Estimates for ideal, clean interfaces

| Crystal | Method | Remark | Work of interfacial separation [J/m2] |
|---|---|---|---|
| VB (001)/AuSn (10-10) | ML-r²SCAN+rVV10 | - | 2.34 |
| ZrH2 (101)/ScPt (111) | ML-r²SCAN+rVV10 | - | 2.24 |
| Fe (110)/LiNbO3 (11-20) | ML-r²SCAN+rVV10 | this method failed a lab check: work of separation | 2.1 |
| FeCo (110)/Bi2MgO6 (110) | ML-r²SCAN+rVV10 | this method failed a lab check: work of separation | 4.68 |
| Mg (0001)/NdAlO3 (0001) | ML-r²SCAN+rVV10 | this method failed a lab check: work of separation | 0.93 |
| RuAl (111)/GeS (100) | ML-r²SCAN+rVV10 | this method failed a lab check: work of separation | 3.22 |
| TaN (10-11) [P-6m2]/PtCoO2 (0001) | ML-r²SCAN+rVV10 | - | 6.67 |
| Pm-3m NdCd(110) on Cmcm ZrSi2(021) | ML-r²SCAN+rVV10 | - | 2.27 |
| TlI (010)/Ca2SiO4 (010) | ML-r²SCAN+rVV10 | - | 0.65 |
| ScPd3 (100)/TiW (100) [bcc (100)] | ML-r²SCAN+rVV10 | - | 4.2 |
| Pm-3m LaPd3(111) on Pnma SrZnO2(001) | ML-r²SCAN+rVV10 | this method failed a lab check: work of separation | 1.53 |
| Ti3InN (111)/Ti3Ge (101) | ML-r²SCAN+rVV10 | - | 3.64 |